# Properties predicted by machine learning for real and hypothetical materials (not first-principles results)

When Ag19Ge12Se56Si13 glass is calculated with ML-r2SCAN with HSE06's shift (remark: a learned potential made the glass; this method failed a lab check), the predicted optical band gap (Tauc) is 1.29 eV.

We ran ML-r2SCAN+rVV10 on a 1T-TaSe2 contact to ML GeS and found that its work of separation without relaxation is 0.32 J/m2.

We ran ML-DFT-r2SCAN on GaMgCu10(011) [Pmmm] and found that its surface energy γ is 1.40 J/m2.

We ran ML-DFT-r2SCAN on Zn3TiNbN5(010) [Cc] and found that its ionization potential is 4.69 eV.

We ran ML-DFT-r2SCAN on NiTi/a-ZrO2, with 2 interfacial O atoms per nm² (remark: a learned potential made the glass; this method failed a lab check) and found that its WF_eff is 3.78 eV.

When the β-(Al0.375Ga0.625)2O3/β-AlIn0.5Ga0.5O3 heterojunction, strained to β-Al0.25Ga1.75O3 (−201) is calculated with an ML model of a dielectric-dependent hybrid+SOC (remark: this method failed a lab check), the barrier height for holes going from β-Al0.75Ga1.25O3 to β-AlIn0.5Ga0.5O3 is -0.37 eV.

When an In(101) contact to ML h-BN is calculated with ML-r2SCAN+rVV10 with HSE06 band edges (remark: this method failed a lab check), the Schottky barrier Φ_n is 2.52 eV.

We ran ML-DFT-r2SCAN on Fe4BeSi2B(110) [I4/mcm] and found that its surface energy γ is 2.04 J/m2.